Approximate values from a learned model for materials that may not exist

* YGa2N3 in P3m1, no. 156: ML-r2SCAN estimated band gap 1.26 eV
* Au3Li in Pm-3m, no. 221, (211) slab: ML-r2SCAN work function 4.50 eV
* glassy As20Se64Si16: ML-r2SCAN+D3 (remark: a learned potential made the glass) estimated gap without tail states 2.01 eV
* Zr7Cr2CN6 in Immm, no. 71: ML-r2SCAN estimated band gap 0.00 eV
* Ca2CeThP4 in P2/m, no. 10, (001) slab, from the bulk band edges: ML-r2SCAN+rVV10 ionization potential 3.25 eV
* lithium metavanadate (LiVO3) in P21/c, no. 14, neutral O monovacancy, under oxygen-rich conditions: ML-r2SCAN+U formation energy 3.20 eV
* BaBe2Si2O7 in Pmn21, Al on Si's site: ML-r2SCAN with HSE06 band edges (remark: further charges may be stable) transition level above valence band (+1/0) 0.63 eV
* LaInO3(100)/MgTe2(110) junction: ML-r2SCAN+rVV10 with HSE06 band edges valence offset (film less substrate) -2.17 eV
* CaMgAl in Imma, no. 74: ML-r2SCAN+rVV10 formation energy -0.21 eV per atom
* TiMoRe2 in Fm-3m, no. 225: ML-r2SCAN estimated band gap 0.00 eV
* Sc2O3(100)/tetragonal BaTiO3(110): ML-r2SCAN+rVV10 (remark: this method failed a lab check) work of separation 1.75 J/m²
* Sr2CuAs2 in C2/m, no. 12: ML-r2SCAN+rVV10 estimated band gap 0.00 eV